Machine-learning estimates (not calculations)

| Crystal | Symmetry | Theory | Electron band mass [m0] |
|---|---|---|---|
| As12H11BrO4 | P-1 | ML-r²SCAN+rVV10 | 1.92 |
| CsTi3Y2O(PO4)6 | C2/c | ML-r²SCAN+U | 10.8 |
| Ho2PdB4O10 | P2_1/c | ML-r2SCAN meta-GGA | 10.6 |
| C16H12F3CsO4 | P-1 | ML-r²SCAN+rVV10 | 8.9 |
| CsKLi2S2 | R-3m | ML-r2SCAN meta-GGA | 0.41 |
| Be2Hg4Pd3Se3S6 | P42/mmc | ML-r²SCAN+rVV10 | 0.33 |
| K5IBr4 | I4/mmm | ML-r²SCAN+rVV10 | 0.38 |
| Nd6N3S4F | Pnma | ML-r2SCAN meta-GGA | 1.24 |
| Cs3US4 | Cmmm | ML-r²SCAN+rVV10 | 8.4 |
| Li4PaS4 | C2/m | ML-r²SCAN+rVV10 | 8.4 |
| Sr2AlPO7 | R3 | ML-HSE06 with spin-orbit coupling where it matters, over all directions | 0.65 |
| C8H12O2 | P21 | ML-r²SCAN+rVV10 | 4.0 |
| Rb3Rh2IrSe6 | C2/m | ML-r2SCAN meta-GGA | 0.54 |
| BiCrF6 | P-1 | ML-r²SCAN+rVV10 | 1.41 |
| RuPO4 | Imma | ML-r2SCAN meta-GGA | 4.0 |
| Ca2La3Y3MgO12 | P2_1/c | ML-r²SCAN+rVV10 | 2.41 |